Rough figures, taken from calculations and perturbed at random

According to approximate HSE, Al on Hf's site next to Ti on Hf's site in monoclinic HfO2 (space group P21/c) has a pair binding energy for Al_{Hf} (q = 0) + Ti_{Hf} (q = 0) ⇌ (Al_{Hf}-Ti_{Hf}) (q = 0) (> 0 is attractive) of -0.16 eV.